Estimates from a network trained on simulations for possibly hypothetical materials

amorphous SiO₂/HfO₂ gate stack with 50% Nb–50% Y oxide dipole layer by ML-r²SCAN (remark: a learned potential made the glass; this method failed a lab check; the HfO2 is largely crystalline) => ΔV_T -0.198 V
Ni₉ScSb₂ [No. 123] by ML-r²SCAN => heat of formation -0.20 eV/atom
Na₄ZnFe₃P₄O₁₆ [No. 2] by ML-r2SCAN+U (remark: without LO-TO splitting) => top zone-centre optical mode 1142 cm^-1
FrTl3Br4 [Cmmm] by ML-r2SCAN+rVV10 => effective hole mass 0.56 m₀
Zn₂Na₂S₃(102̄) surface [No. 14] by ML-r²SCAN => E_vac − E_VBM 4.88 eV
CuAs₄O₉ [No. 85] by ML-r2SCAN+U => average linear thermal expansion coefficient at 300 K 14.2 10⁻⁶/K
Ir₂RhRuLa₆ [No. 146] by ML-r²SCAN => intraband plasma frequency 2.56 eV
Ho on GaSb(100) by ML-r²SCAN => interfacial energy -2.62 J/m^2